Surrogate-model predictions

1. tetragonal CuAlSe2(110) covered by hexagonal Mo2GaC(0001): estimated r2SCAN+rVV10 (remark: this method failed a lab check: work of separation) W_sep 2.54 J/m2
2. orthorhombic Ca3SiO(100) covered by orthorhombic Ru4Si3(001): estimated r2SCAN+rVV10 (remark: this method failed a lab check: work of separation) W_sep 2.07 J/m2
3. cubic ScS(100) covered by AlB2-type ThNi2(0001): estimated r2SCAN+rVV10 W_sep 2.23 J/m2
4. anti-ThCr2Si2-type Gd2BiO2(001) covered by hexagonal WN(0001): estimated r2SCAN+rVV10 W_sep 4.6 J/m2
5. cubic TiPtGe(100) covered by cubic NiMnSb(110): estimated r2SCAN+rVV10 (remark: this method failed a lab check: work of separation) W_sep 2.45 J/m2
6. orthorhombic CsCuO(110) covered by face-centered cubic Au(111): estimated r2SCAN+rVV10 (remark: this method failed a lab check: work of separation) W_sep 0.53 J/m2
7. Pm-3m YMg(100) on P63/mmc MgMoN2(0001): estimated r2SCAN+rVV10 (remark: this method failed a lab check: work of separation) W_sep 2.44 J/m2
8. orthorhombic LaAsTe(001) covered by tetragonal Bi2O2Se(103): estimated r2SCAN+rVV10 W_sep 0.99 J/m2
9. MgCu2-type ZrW2(110) covered by face-centered cubic Au(100): estimated r2SCAN+rVV10 W_sep 4.31 J/m2
10. hexagonal Ta5N6(0001) covered by trigonal Ti3O(0001): estimated r2SCAN+rVV10 W_sep 3.13 J/m2
11. monoclinic Co2Al9(011) covered by hexagonal YSi2(10-11): estimated r2SCAN+rVV10 W_sep 1.93 J/m2
12. olivine-type BeAl2O4(101) covered by tetragonal SrWO4(001): estimated r2SCAN+rVV10 W_sep 1.52 J/m2
13. MoSi2-type OsAl2(001) covered by hexagonal Mg(0001): estimated r2SCAN+rVV10 (remark: this method failed a lab check: work of separation) W_sep 1.83 J/m2
14. B1 CdO(100) covered by orthorhombic antiperovskite Ba3GeO(010): estimated r2SCAN+rVV10 W_sep 1.05 J/m2
15. hexagonal Re(0001) covered by W5Si3-type V5Si3(100): estimated r2SCAN+rVV10 W_sep 5.27 J/m2
16. orthorhombic Ag3Sn(100) covered by cubic Fe(111): estimated r2SCAN+rVV10 W_sep 2.59 J/m2
17. tetragonal HfSiS(001) covered by orthorhombic Pt2Ge3(201): estimated r2SCAN+rVV10 W_sep 0.66 J/m2
18. orthorhombic ZnGeN2(010) covered by cubic LaN(100): estimated r2SCAN+rVV10 W_sep 2.63 J/m2
19. cubic CdF2(110) covered by TiO2(100) (P4_2/mnm): estimated r2SCAN+rVV10 W_sep 1.05 J/m2
20. Pnma BeAl2O4(100) on I4/mmm KAgO(110): estimated r2SCAN+rVV10 W_sep 1.44 J/m2
21. trirutile-type Bi2MgO6(110) covered by double perovskite Ca3WO6(010): estimated r2SCAN+rVV10 W_sep 1.67 J/m2
22. body-centered cubic K(100) covered by cubic LuMg(100): estimated r2SCAN+rVV10 W_sep 0.59 J/m2
23. cubic GaAs(110) covered by cubic AcH2(110): estimated r2SCAN+rVV10 (remark: this method failed a lab check: work of separation) W_sep 1.42 J/m2
24. tetragonal PbTiO3(100) covered by hexagonal close-packed Lu(0001): estimated r2SCAN+rVV10 (remark: this method failed a lab check: work of separation) W_sep 2.97 J/m2
25. rhombohedral Sr2NBr(10-14) covered by tetragonal Mo2N(100): estimated r2SCAN+rVV10 (remark: this method failed a lab check: work of separation) W_sep 1.26 J/m2
26. Cmcm YGe(001) on Pnma BaI2(100): estimated r2SCAN+rVV10 (remark: this method failed a lab check: work of separation) W_sep 0.59 J/m2
27. P-6m2 MoC(10-11) on I4/mmm Gd2BiO2(001): estimated r2SCAN+rVV10 W_sep 3.04 J/m2
28. tetragonal NbRu(110) covered by hexagonal Dy(10-10): estimated r2SCAN+rVV10 W_sep 3.31 J/m2
29. B2 TbZn(110) covered by hexagonal PdTe(10-10): estimated r2SCAN+rVV10 W_sep 2.11 J/m2
30. cementite-type Cr3C(001) covered by orthorhombic CrB(111): estimated r2SCAN+rVV10 W_sep 6.26 J/m2
31. tetragonal NbAs(001) covered by orthorhombic Pd3S(111): estimated r2SCAN+rVV10 W_sep 3.71 J/m2
32. CoAl(110) in contact with C49-structured TiSi2(111): estimated r2SCAN+rVV10 (remark: this method has passed no lab check, and failed one on pairs that react) W_sep 3.12 J/m2